ML-DFT-r2SCAN gives Sn2Fe3Ga (Cmmm) a plasma frequency ωp of 3.92 eV.
ML-r²SCAN+rVV10 predicts that Ru(0001) on Mo5Si3(101) (W5Si3 structure) (remark: this method failed a lab check) has a work of separation W_sep of 4.88 J/m^2.